Surrogate-model predictions

Calculations on a film of Ga (111) on NbB2 (11-20) with ML-predicted r²SCAN+rVV10 yield an interface separation energy of 2.4 J/m^2.
Calculations on a film of PaAs2 (001) on BaSiO3 (001) with ML-predicted r²SCAN+rVV10 (remark: this method failed a lab check: work of separation) yield an interface separation energy of 0.6 J/m^2.
Calculations on I4/mcm V5Si3(101) on P6/mmm ThIr5(11-21) with ML-predicted r²SCAN+rVV10 yield an interface separation energy of 5.8 J/m^2.
With ML-predicted r²SCAN+rVV10, we obtain for a film of TiIr3 (100) on BiInO3 (110) (remark: this method failed a lab check: work of separation) an interface separation energy of 1.7 J/m^2.
With ML-predicted r²SCAN+rVV10, we obtain for Pm-3m YMg(100) on Pnma Ca2Ge(001) (remark: this method failed a lab check: work of separation) an interface separation energy of 1.3 J/m^2.
Calculations on a film of Ti (0001) on RbDyO2 (0001) with ML-predicted r²SCAN+rVV10 (remark: this method failed a lab check: work of separation) yield an interface separation energy of 0.4 J/m^2.
With ML-predicted r²SCAN+rVV10, we obtain for a film of V2O5 (001) on PbI2 (0001) an interface separation energy of 0.2 J/m^2.
Calculations on a film of Hf3AlN (010) on DyH2 (111) with ML-predicted r²SCAN+rVV10 yield an interface separation energy of 2.1 J/m^2.
Calculations on a film of Ni2In3 (10-10) on Sr2Ru3O10 (100) with ML-predicted r²SCAN+rVV10 yield an interface separation energy of 1.9 J/m^2.
Calculations on Fd-3m YNi2(111) on Pnma MgB4(100) with ML-predicted r²SCAN+rVV10 (remark: this method failed a lab check: work of separation) yield an interface separation energy of 3.2 J/m^2.
Calculations on a film of β-Co (100) on hexagonal YSi2 (10-10) with ML-predicted r²SCAN+rVV10 yield an interface separation energy of 3.8 J/m^2.
Calculations on a film of Ge (100) on TbN (100) with ML-predicted r²SCAN+rVV10 yield an interface separation energy of 1.2 J/m^2.
With ML-predicted r²SCAN+rVV10, we obtain for a film of PtSe2 (0001) on ZrTe (10-10) an interface separation energy of 0.3 J/m^2.
Calculations on a Cu (111) coating on Ta2O5 (111) with ML-predicted r²SCAN+rVV10 (remark: this method failed a lab check: a work of adhesion's change between two substrates) yield a work of interfacial separation per unit area of 0.9 J/m^2.
Calculations on a film of Cu (110) on Ta2Si (101) with ML-predicted r²SCAN+rVV10 yield an interface separation energy of 3.8 J/m^2.
Calculations on a film of Au (110) on Ta2C (0001) with ML-predicted r²SCAN+rVV10 yield an interface separation energy of 3.9 J/m^2.